| compound | space group | system | method | remark | (-1/0) defect level above the top of the valence band [eV] |
|---|---|---|---|---|---|
| trigonal SrCu2GeS4 | P3_221 | aluminum at the germanium position | ML-r2SCAN with HSE06 band edges | further charges may be stable | 0.1 |
| Rb2Cu2HfSe4 | P42/mcm | Sr on Rb's site | ML-r2SCAN with HSE06 band edges | further charges may be stable | 2.7 |
| monoclinic K3NbO3S | P2_1/m | niobium interstitial | ML-r2SCAN with HSE06 band edges | further charges may be stable | 4.0 |
| monoclinic Cd2Si2AsP3 | C2 | lithium at the cadmium position | ML-HSE | further charges may be stable | 0.0 |
| tetragonal TiO2 | P4_2/mnm | vanadium at the titanium position | ML-r²SCAN | further charges may be stable | 2.2 |
| monoclinic HfTiO4 | P2/c | aluminum at the titanium position | ML-r2SCAN with HSE06 band edges | further charges may be stable | 1.0 |
| tetragonal La2Na2O2TeS | P4mm | arsenic at the sulfur position | ML-DD-RSH-CAM | further charges may be stable | 1.3 |
| rhombohedral SnSeS | R3m | chromium at the tin position | ML-r2SCAN+rVV10 with HSE06 band edges | further charges may be stable | 1.1 |
| tetragonal CdBeTe2 | I-42d | magnesium at the cadmium position | ML-DD-RSH-CAM | further charges may be stable | 2.7 |
| orthorhombic BaF2 | Pnma | potassium at the barium position | ML-HSE | further charges may be stable | 1.1 |
| tetragonal Y2Hf2O5Se2 | I4/mmm | chlorine at the oxygen position | ML-HSE | further charges may be stable | 2.7 |
| AgPr(SO4)2 | P-1 | Pr vacancy | ML-HSE | further charges may be stable; 4f levels left out | 0.7 |